1. ScPd2Ga/4H-SiC(000-1) Schottky contact: ML-r²SCAN interface energy 1.4 J/m²
2. Ni2Ge/Ga2AsSb(110) Schottky contact: ML-r²SCAN interface energy 0.8 J/m²
3. ZrRh3/Cd2SeTe(001) Schottky contact: ML-r²SCAN interface energy 0.5 J/m²
4. TiIr/Si(110) Schottky contact: ML-r²SCAN interface energy 0.3 J/m²
5. MoB/β-Ga2O3(100) Schottky contact: ML-r²SCAN interface energy 2.4 J/m²
6. Ta2Ni/AlN(10-10) Schottky contact: ML-r²SCAN interface energy 2.5 J/m²
7. TiIr/O-terminated diamond(001) Schottky contact: ML-r²SCAN interface energy -5.0 J/m²
8. Cu3Se2/Si(111) Schottky contact: ML-r²SCAN interface energy 0.2 J/m²
9. Sm/CdSe(0001) Schottky contact: ML-r²SCAN interface energy -3.0 J/m²
10. Gd3Si5/In2AsP(110) Schottky contact: ML-r²SCAN interface energy -0.1 J/m²
11. CaSi2/ZnO(0001) Schottky contact: ML-r²SCAN interface energy -4.2 J/m²
12. Er3Si5/GaP(001) Schottky contact: ML-r²SCAN interface energy 0.0 J/m²
13. TiC/AlGaN2(10-10) Schottky contact: ML-r²SCAN interface energy 0.7 J/m²
14. ScSi on InP(001): ML-r²SCAN interface energy -0.3 J/m²
15. Sc5Si3/Si(001) Schottky contact, with interfacial Te: ML-r²SCAN interface energy 0.7 J/m²
16. MgGa2/4H-SiC(000-1) Schottky contact: ML-r²SCAN interface energy 1.4 J/m²